Machine-learning estimates, not calculations

Compound	Space group	Case	Functional	Result
wurtzite GaN	P63mc	Te on N's site next to interstitial Ga	surrogate DFT-HSE06	binding energy of the complex (neutral pair from neutral constituents, > 0 is attractive) 0.09 eV
h-boron nitride	-	K_{B}–Cd_{B}	surrogate DFT-HSE06	binding energy of the complex (Cd_{B}⁻ + K_{B}⁰ → (Cd_{B}–K_{B})⁻, > 0 is attractive) 1.58 eV